Estimates from a network trained on simulations for possibly hypothetical materials:

orthorhombic Pb₂Sc₂Si₂O₉ [Pna2₁, no. 33] | ML-r2SCAN | average electron effective mass 1.00 m_e
I4/m Hf5Te4(110) on Fd-3m Ge(100), fit 3 | ML-r2SCAN+rVV10 with HSE06 band edges (remark: this method failed a lab check) | Schottky barrier to the conduction band 0.75 eV
Os(0001) in contact with M′-fergusonite-type YTaO₄(010) | ML-r2SCAN+rVV10 with HSE06 band edges | Schottky barrier to the conduction band 1.35 eV
tetragonal LaB₂C₂ [P4/mbm, no. 127] | ML-r2SCAN, quasi-harmonic to first order | average linear CTE at 300 K (r2SCAN) 6.0 ppm/K